Formula, Space group, Theory, Remark, Predicted band gap [eV]
Ba8MgIn2, Immm, ML-DFT (r2SCAN), -, 0.0
NaSi2Ge6As8S7, P1, ML-r2SCAN+rVV10, -, 0.0
PdInGa, Fddd, ML-DFT (r2SCAN), -, 0.0
Pr2MgSb4, P-4m2, ML-r2SCAN+rVV10, 4f levels left out, 0.0